Values estimated by a neural network for possibly hypothetical materials (not simulated directly).

[ML-r²SCAN] amorphous Fe38Ni27P35 (remark: a learned potential made the glass): ΔEf = -0.27 eV atom⁻¹
[ML-r2SCAN+rVV10] a-Al2O3-HfO2-SiO2 (molar ratio 32.5:34.4:33.1) (remark: a learned potential made the glass): ΔEf = -3.27 eV atom⁻¹
[ML-r2SCAN+rVV10] a-Ga0.55Si0.41Hf0.04O0.69N0.69 (remark: a learned potential made the glass): ΔEf = -1.61 eV atom⁻¹
[ML-r²SCAN] Cu63P37 metallic glass (remark: a learned potential made the glass): ΔEf = 0.09 eV atom⁻¹
[ML-r2SCAN+rVV10] a-In2O3-Al2O3 (molar ratio 53:47) (remark: a learned potential made the glass): ΔEf = -2.44 eV atom⁻¹
[ML-r2SCAN+rVV10] a-S54Si30Se16 (remark: a learned potential made the glass): ΔEf = -0.54 eV atom⁻¹
[ML-r2SCAN+rVV10] a-Ga2O3-SnO2 (molar ratio 60:40) (remark: a learned potential made the glass): ΔEf = -1.92 eV atom⁻¹
[ML-r2SCAN+rVV10] a-Hf0.65Zr0.35O1.45N0.36 (remark: a learned potential made the glass): ΔEf = -3.27 eV atom⁻¹
[ML-r2SCAN+rVV10] amorphous Sn54W18In16B12 oxide (remark: a learned potential made the glass): ΔEf = -1.91 eV atom⁻¹
[ML-r2SCAN+rVV10] amorphous Hf75Al20Si5 oxynitride with 50% N (remark: a learned potential made the glass): ΔEf = -2.57 eV atom⁻¹
[ML-r2SCAN+rVV10] a-Ta2O5-ZrO2-PbO (molar ratio 51.5:28.8:19.7) (remark: a learned potential made the glass): ΔEf = -3.01 eV atom⁻¹
[ML-r2SCAN+rVV10] a-Ga2O3-SnO2-TiO2 (molar ratio 36.1:42.2:21.8) (remark: a learned potential made the glass): ΔEf = -2.13 eV atom⁻¹